Estimated by a model fitted to DFT

Crystal & Theory & Remark & Work of separation [J/m²] \\
\hline
V$_{3}$B$_{4}$(110)/Ta(110) interface & estimated r2SCAN+rVV10 & - & 4.89 \\
Al$_{3}$Sc(111)/ZrSi(210) stack & estimated r2SCAN+rVV10 & this method has passed no lab check, and failed one on pairs that react & 2.51 \\
Cu$_{6}$Sn$_{5}$(100)/ScAlO$_{3}$(100) interface & estimated r2SCAN+rVV10 & this method failed a lab check: work of separation & 0.95 \\
GdSb(100)/TiSe(10$\bar{1}$0) interface & estimated r2SCAN+rVV10 & - & 1.24 \\
P63/mmc V2GaC(0001) on Cc Cu2SnS3(010) & estimated r2SCAN+rVV10 & this method failed a lab check: work of separation & 3.51 \\
Ti$_{6}$O(0001)/SmSI(0001) interface & estimated r2SCAN+rVV10 & this method failed a lab check: work of separation & 1.03 \\
Pnma SnSe(100) on R-3m RbTmS2(10-14) & estimated r2SCAN+rVV10 & - & 0.63 \\
HoRh(110)/Nb$_{2}$Se(001) interface & estimated r2SCAN+rVV10 & - & 1.96 \\
LaSn$_{3}$(100)/BaTe(100) interface & estimated r2SCAN+rVV10 & this method failed a lab check: work of separation & 0.99 \\
Pmn21 AgCu2PS4(010) on Pnma CaH2(011) & estimated r2SCAN+rVV10 & - & 1.02 \\
Mg(0001) on TaSi2(0001) (C40 structure) & estimated r2SCAN+rVV10 & this method has passed no lab check, and failed one on pairs that react & 2.16 \\
Pt$_{3}$Te$_{4}$(0001)/Th(100) interface & estimated r2SCAN+rVV10 & - & 2.07 \\